Please note that all values here are machine-learned estimates of the indicated method's results, not actual calculations or measurements. Some random noise has been added.

Method: ML-predicted HSE06 hybrid DFT; property: binding energy E$_{b}$ (energy released on pairing) for neutral pair from neutral constituents; structure: the Co$_{i}$–Si$_{O}$ complex in cuprite (Cu$_{2}$O); value: 1.71 eV.
Method: ML-predicted HSE06 hybrid DFT; property: association energy (positive if bound) for neutral pair from neutral constituents; structure: a Ga_{Sr}-H_{O} pair in tetragonal strontium titanate (No. 140); value: about 2.3 eV.
Note on Bi on O's site next to Si on Ti's site in rutile TiO2 (P42/mnm): complex binding energy for neutral pair from neutral constituents (isolated defects minus complex) with ML-predicted HSE06 hybrid DFT is 1.75 eV.
In the case of a complex of an oxygen substitutional on tellurium and the tungsten interstitial in cadmium(II) telluride (CdTe), the binding energy E_b (neutral defects, isolated defects minus complex) from ML-predicted HSE06 hybrid DFT is 2.4 eV.
In the case of a defect pair of Sc-site Y and a Zr interstitial (Y_Sc–Zr_i) in cubic Sc2O3 (Ia-3), the binding energy (positive if they attract) (between neutral defects) from ML-predicted HSE06 hybrid DFT is about 1.0 eV.
ML-predicted HSE06 hybrid DFT puts the binding energy (positive if they attract) (between neutral defects) for a Mn–Si defect pair (Mn(i)–Si(Ge)) in tetragonal GeO2 at about 0.96 eV.
For reference, the ML-predicted HSE06 hybrid DFT E<sub>bind</sub> (positive if bound) for neutral pair from neutral constituents for Br on Te's site next to interstitial Ni in zinc-blende CdTe (F-43m) is 0.46 eV.
Within the ML-predicted HSE06 hybrid DFT approximation, the Eb for neutral defects (energy released on pairing) for a Si_Be-Cl_i pair in wurtzite beryllium oxide takes the value 4.98 eV.
